Surrogate-model predictions

formula  case  theory  remark  trap level Et − Ev (−1/−2) [eV]
baddeleyite-type HfO₂  Cd(Hf)–Fe(Hf) center  ML-HSE06 hybrid DFT  shallow levels aren't counted  1.35